Surrogate-model predictions

ML-HSE06 run on silicon, B_i with charge 0 finished: migration barrier = 0.74 eV
ML-estimated r2SCAN run on SiC (P63mc), O hopping via vacancies, 4H, on Si's site, paired with a vacancy of Si, charge +2 finished: long-range migration barrier = 7.3 eV
ML-predicted HSE06 run on AlAs, Br_i with charge +3, zinc-blende finished: rate-limiting migration barrier = 1.72 eV
ML-estimated r2SCAN run on Al2O3 (C2/m), As hopping via vacancies, θ-phase, on O's site, paired with a vacancy of O, charge +3 finished: migration barrier = 2.53 eV